Properties predicted by machine learning for materials that may not exist (not simulated directly)

ML-r2SCAN run on Cd₂P₃I (C2/c, #15) finished: static relative permittivity = 14.9
ML-r2SCAN run on Ti2Pt3Ag (Pmmm) finished: B_0 = 194 GPa
ML-r2SCAN+rVV10 run on Rb4P3 (Cmcm) finished: modulus of rigidity = 9.9 GPa
ML-HSE06 run on Rb₂BrF₇ (R3̄c, #167) finished: estimated energy gap = 4.89 eV